Surrogate-model predictions (not calculations)

We ran ML-DFT-r2SCAN on Sr₂V₄NiSb₃ (strontium vanadium nickel antimonide) in P-4m2 and found that its unscreened Drude plasma energy is 1.71 eV.
When La₃Si₃Ga₈ in Immm is calculated with ML-DFT-r2SCAN, the unscreened Drude plasma energy is 4.06 eV.
We ran ML-r2SCAN+rVV10 on YGeBi in Cmcm and found that its unscreened Drude plasma energy is 5.17 eV.
We ran ML-DFT-r2SCAN on the Cu-In-Sn compound Cu₄In₃Sn₂ in C2/m and found that its unscreened Drude plasma energy is 6.64 eV.
We ran ML-DFT-r2SCAN on Al₃AuO (aluminum gold oxide) in Cmcm and found that its unscreened Drude plasma energy is 4.99 eV.
When the Ga-Ni-Al compound Ga₆NiAl₂ in P-62m is calculated with ML-DFT-r2SCAN, the unscreened Drude plasma energy is 6.97 eV.
When Hf₂TiInB (hafnium titanium indium boride) in P4/mmm is calculated with ML-DFT-r2SCAN, the unscreened Drude plasma energy is 1.72 eV.
We ran ML-DFT-r2SCAN on Zr₇Pd₂Se₂ (zirconium palladium selenide) in Imm2 and found that its unscreened Drude plasma energy is 2.60 eV.
We ran ML-DFT-r2SCAN on Cr₁₀Al₂As₃Se₂₀ in R-3m and found that its unscreened Drude plasma energy is 1.06 eV.
We ran ML-DFT-r2SCAN on the Fe-Ni-Cu compound FeNi₄Cu₃ in I4/mmm and found that its unscreened Drude plasma energy is 5.59 eV.
When the Sr-Zr-Nb-Al compound Sr₄Zr₇Nb₂Al₇ in C2/m is calculated with ML-DFT-r2SCAN, the unscreened Drude plasma energy is 2.00 eV.
We ran ML-DFT-r2SCAN on BaAgAl in P-6m2 and found that its unscreened Drude plasma energy is 3.91 eV.
We ran ML-DFT-r2SCAN on CaCo₄P₂ (calcium cobalt phosphide) in P4₂/mnm and found that its unscreened Drude plasma energy is 2.78 eV.
When Pd₄SiAs in Cmc2₁ is calculated with ML-DFT-r2SCAN, the unscreened Drude plasma energy is 3.49 eV.
We ran ML-DFT-r2SCAN on MgBi₂B₃W₄ in P6₃/mmc and found that its unscreened Drude plasma energy is 3.80 eV.
We ran ML-DFT-r2SCAN on CuSi (copper silicide) in I4₁/amd and found that its unscreened Drude plasma energy is 6.57 eV.